| formula | theory | remark | formation energy [eV/atom] |
|---|---|---|---|
| In–Sn–Se glass (9 at.% In, 6 at.% Sn and 85 at.% Se) | ML-r²SCAN+rVV10 | a learned potential made the glass | -0.10 |
| Ge–Si glass (63 at.% Ge and 37 at.% Si) | ML-r²SCAN+rVV10 | a learned potential made the glass | 0.19 |
| Zr₀.₅₆La₀.₂₅Hf₀.₁₄Si₀.₀₅Ox glass | ML-r²SCAN+rVV10 | a learned potential made the glass | -3.69 |
| Ti₀.₆₄Y₀.₂₅Zr₀.₁₁Ox glass | ML-r²SCAN+rVV10 | a learned potential made the glass | -3.52 |
| amorphous Sb36Sr27Te37 | ML-r²SCAN+rVV10 | a learned potential made the glass | -0.64 |
| Zn–Ta–Se glass (57 at.% Zn, 14 at.% Ta and 29 at.% Se) | ML-r²SCAN+rVV10 | a learned potential made the glass | -0.29 |
| In₀.₇₂Te₀.₂₈Ox glass | ML-r²SCAN+rVV10 | a learned potential made the glass | -1.66 |
| amorphous Si46H54 at 2.102 g/cm³ | ML-r²SCAN+rVV10 | a learned potential made the glass | 0.20 |
| ZrSiAlOx glass (Zr:Si:Al = 84:8:8) | ML-r²SCAN+rVV10 | a learned potential made the glass | -3.58 |
| Zr–Si–H glass (68 at.% Zr, 10 at.% Si and 22 at.% H, ρ = 2.788 g/cm³) | ML-r²SCAN+rVV10 | a learned potential made the glass | -0.16 |
| Co–Hf–Ta glass (58 at.% Co, 22 at.% Hf and 20 at.% Ta) | ML-r2SCAN | a learned potential made the glass | -0.06 |
| zirconium silicon oxide glass (Si/(Zr+Si) = 0.13) | ML-r²SCAN+rVV10 | a learned potential made the glass | -3.57 |